ML-r²SCAN predicts that largely disordered BaTi/Al2O3, with 2 O/nm² at the interface (remark: a learned potential made the glass) has a W_sep (unrelaxed) of 3.00 J m⁻².
ML-r²SCAN gives SrZr/Al2O3, with 2 O/nm² at the interface (remark: a learned potential made the glass) a W_sep (unrelaxed) of 2.75 J m⁻².
ML-r²SCAN predicts that Ir3Mg/SiO2 (remark: a learned potential made the glass) has a W_sep (unrelaxed) of 1.31 J m⁻².
ML-r²SCAN predicts that NiCd3/SiO2 (remark: a learned potential made the glass) has a W_sep (unrelaxed) of 0.07 J m⁻².
ML-r²SCAN gives Y3Mo/Al2O3 (remark: a learned potential made the glass) a W_sep (unrelaxed) of 3.57 J m⁻².
ML-r²SCAN gives Nb3Ir/HfO2, with 7 O/nm² at the interface (remark: a learned potential made the glass) a W_sep (unrelaxed) of 3.32 J m⁻².
ML-r²SCAN predicts that largely disordered SrW/ZrO2 (remark: a learned potential made the glass) has a W_sep (unrelaxed) of 3.50 J m⁻².
ML-r²SCAN gives CoCr/ZrO2, with 4.5 O/nm² at the interface (remark: a learned potential made the glass) a W_sep (unrelaxed) of 2.81 J m⁻².